Estimates for ideal, clean interfaces

## Y2BiO2 (101) covered by WC (10-11)
ML-r2SCAN+rVV10 results
work of interfacial separation: 2.3 J/m²

## Ga2Se3 (010) covered by Ga2AsP (100) [zincblende (110)]
ML-r2SCAN+rVV10 results
work of interfacial separation: 1.4 J/m²

## KBr (110) covered by PtP2 (110)
ML-r2SCAN+rVV10 results
work of interfacial separation: 0.4 J/m²

## ZrRh3 (110) covered by YbIn (110)
ML-r2SCAN+rVV10 results
work of interfacial separation: 3.7 J/m²

## cubic ZrO2 (110) covered by Cu2ZnGeS4 (110)
ML-r2SCAN+rVV10 results
work of interfacial separation: 0.9 J/m²

## NdMg2 (110) covered by LuRh2 (110)
ML-r2SCAN+rVV10 results
work of interfacial separation: 3.3 J/m²

## BiSe2 (10-1) covered by Fe (111)
ML-r2SCAN+rVV10 results
remark: this method failed a lab check: work of separation
work of interfacial separation: 2.6 J/m²

## Pa-3 PtAs2(100) on Pnnm RuP2(101)
ML-r2SCAN+rVV10 results
work of interfacial separation: 3 J/m²